Estimates, from a fitted model

# ML-estimated elastic constant C13 [GPa]; ML-estimated formation enthalpy [eV/atom]; ML-estimated θ_D [K]; ML-estimated shear modulus [GPa]
PFe(PbS3)2 = 26.6, -0.50, 210, 17.3
C5Br6 = 6.2, 0.17, 150, 5.7
BaY2TiN4 = 74, -1.65, 400, 55
Zr3CoCS3O6 = 52, -2.35, 350, 36.0
Ca3Al3HgH16 = 20.3, -0.26, 460, 28.7
Ru0.4V0.6 = 161, -0.29, 440, 99
Ta5BiB2 = 140, -0.46, 330, 113
titanium orthosilicate = 136, -3.20, 730, 89
PdZnO2 = 114, -1.16, 380, 53
Os3Si = 247, -0.10, 330, 138
BaNiS2O8 = 40.6, -2.02, 410, 36.1
P5Si3 = 54, -0.24, 560, 66
Ca(HS)2 = 8.8, -1.09, 280, 11.6
Al0.91Sc0.09N = 113, -1.66, 880, 108
Gd4Ga6O15 = 121, -2.92, 510, 86
F2 = 2.73, -0.22, 160, 3.52
Cr3Sn = 43.5, 0.03, 400, 68
Y0.2Nd0.8 = 19.7, -0.05, 170, 17.2
Gd2NbAu4 = 87, -0.63, 170, 33.9
RbNdEu2SeS4 = 21.0, -2.08, 220, 23.9
Al1.8Ga0.2 = 58, -0.05, 410, 31.2
Hf0.68Cu2.32 = 116, -0.16, 290, 52